Estimated by a model fitted to DFT

estimated r²SCAN+rVV10 predicts that a film of TaSe₃(001) on W₂C(010) has a work of separation of 2.22 J/m².
estimated r²SCAN+rVV10 gives a film of GaF₃(10-14) on Cs₂PtCl₆(100) a work of separation of 0.33 J/m².
estimated r²SCAN+rVV10 gives Pm-3m CoAl(110) on Fm-3m TaN(100) a work of separation of 2.96 J/m².
estimated r²SCAN+rVV10 predicts that a film of MnAs(10-10) on V₂AlC(0001) has a work of separation of 3.13 J/m².
estimated r²SCAN+rVV10 predicts that Fm-3m Rb2PtCl6(111) on I41/amd TbPO4(100) has a work of separation of 0.51 J/m².
estimated r²SCAN+rVV10 predicts that a film of RhSi(100) on BP(110) (remark: this method failed a lab check: work of separation) has a work of separation of 2.04 J/m².
estimated r²SCAN+rVV10 predicts that a film of Sc₅Si₃(10-10) on Sb₂S₃(100) (remark: this method failed a lab check: work of separation) has a work of separation of 2.72 J/m².
estimated r²SCAN+rVV10 gives Fm-3m Pd(111) on P63/mmc Ti3AlC2(0001) a work of separation of 5.64 J/m².
estimated r²SCAN+rVV10 predicts that a film of VTc(100) on cubic SrZrO₃(100) (remark: this method failed a lab check: work of separation) has a work of separation of 3.16 J/m².
estimated r²SCAN+rVV10 predicts that a film of FeCo(110) on TiSb₂(101) has a work of separation of 2.92 J/m².
estimated r²SCAN+rVV10 predicts that a film of Pt₂Ge₃(100) on LaPd₃(111) has a work of separation of 2.61 J/m².
estimated r²SCAN+rVV10 gives Pt₃Sn(111) on top of O-terminated PtCoO₂(0001) (remark: this method has passed no lab check, and failed one on pairs that react) a work of separation of 2.72 J/m².
estimated r²SCAN+rVV10 predicts that I-42d CuAlTe2(001) on F-43m ZnTe(100) has a work of separation of 2.09 J/m².
estimated r²SCAN+rVV10 predicts that a film of body-centered cubic W(110) on HfN(100) has a work of separation of 3.67 J/m².
estimated r²SCAN+rVV10 predicts that a film of Ca₂SiO₄(100) on SrY₂O₄(001) has a work of separation of 1.24 J/m².
estimated r²SCAN+rVV10 gives a film of WSi₂(001) on As(0001) a work of separation of 1.09 J/m².
estimated r²SCAN+rVV10 gives a film of Sc₂C(0001) on TaAs₂(20-1) a work of separation of 3.37 J/m².
estimated r²SCAN+rVV10 predicts that P-6m2 ZrTe(11-20) on P-3m1 CaMg2As2(10-11) (remark: this method failed a lab check: work of separation) has a work of separation of 0.83 J/m².
estimated r²SCAN+rVV10 gives Ce(111) on top of Ta₂Si(112) (remark: this method has passed no lab check, and failed one on pairs that react) a work of separation of 3.34 J/m².
estimated r²SCAN+rVV10 gives a film of CsAgO(110) on PbSe(100) a work of separation of 0.41 J/m².
estimated r²SCAN+rVV10 predicts that a film of BaZrO₃(110) on AlInAs₂(100) [zincblende (110)] has a work of separation of 1.72 J/m².
estimated r²SCAN+rVV10 predicts that a film of Pt(111) on Fe(111) has a work of separation of 4.58 J/m².
estimated r²SCAN+rVV10 gives a film of RhSi(110) on RbF(100) (remark: this method failed a lab check: work of separation) a work of separation of 0.54 J/m².
estimated r²SCAN+rVV10 gives a film of Au(100) on TlBiS₂(0001) (remark: this method failed a lab check: work of separation) a work of separation of 0.72 J/m².